Machine-learning estimates, not calculations

formula & theory & work of separation per unit area [J m⁻²] \\
\hline
Pm-3m YPt3(100) on P21/m Ir4Si5(001) & surrogate r2SCAN+rVV10 & 4.79 \\